compound  space group  case  method  remark  result
C6H7N2NaO6 (011)  P-1, No. 2  from the bulk band edges  ML-hybrid DFT (HSE06)  -  E_vac − E_VBM 7.06 eV
iron sulfide Fe5S8  P21/c, No. 14  -  ML-r²SCAN, quasi-harmonic to first order  -  r2SCAN-calculated average linear thermal expansivity at room temperature 14.0 ×10⁻⁶ K⁻¹
hexagonal ScB2(10-11) covered by rhombohedral LaAlO3(01-12)  -  -  ML-r²SCAN+rVV10  this method failed a lab check  work per unit area to separate the interface into two free surfaces 2.00 J/m²
HfZrO4  P21  N on O's site  an ML model of the study of a defect (r²SCAN, against HSE06's band edges)  further charges may be stable  formation energy of the defect with the Fermi level at mid-gap, under growth conditions that favour it 1.40 eV
Sc-Ta-Mn-Ru compound ScTaMn3Ru  P213, No. 198  -  ML-r²SCAN, quasi-harmonic to first order  -  r2SCAN-calculated average linear thermal expansivity at room temperature 9.3 ×10⁻⁶ K⁻¹
Ag1 Ca1 Se1 Te2 Y1  Cmcm, No. 63  -  ML-r²SCAN+rVV10  -  modulus of elasticity in shear 23.6 GPa
La6 O12 Se1 (21-34)  R-3, No. 148  from the bulk band edges  ML-DFT (r2SCAN)  -  E_vac − E_VBM 5.04 eV
La7Ta8SbO8N16  P1  (100) surface  ML-DFT (r2SCAN)  -  specific surface energy 1.36 J/m²